formula & space group & functional & Debye temperature from the mean lattice vibrational frequency [K] \\
\hline
rhombohedral CrCl$_{3}$ & R$\bar{3}$ & ML-r²SCAN+U+rVV10 & 419 \\
ScSeI & P42/mnm & ML-r²SCAN+rVV10 & 267 \\
monoclinic Mg$_{3}$InRhO$_{6}$ & C2/c & ML-r²SCAN & 716 \\
RbNaPrTaO5 & P4/nmm & ML-r²SCAN & 576 \\
tetragonal Mg$_{2}$Ir$_{5}$ZnSb$_{2}$ & P4/mbm & ML-r²SCAN & 291 \\
Sr3Mn2MoO9 & P63/mmc & ML-r²SCAN+U & 607 \\
orthorhombic Pb(PO$_{4}$)Br & Cmcm & ML-r²SCAN+U & 752 \\
tetragonal Hg(NH$_{3}$)$_{2}$Cl$_{2}$ & P4$_{2}$/nmc & ML-r²SCAN+U+rVV10 & 2020 \\
tetragonal SrCdFe$_{2}$Cu$_{2}$F$_{12}$ & P4$_{2}$nm & ML-r²SCAN+U & 442 \\
hexagonal YMgZn & P$\bar{6}$2m & ML-r²SCAN & 289 \\
hexagonal Sr$_{5}$O(PO$_{4}$)$_{3}$ & P6$_{3}$/m & ML-r²SCAN & 791 \\
HoMgSc12Al2 & Cm & ML-r²SCAN & 324 \\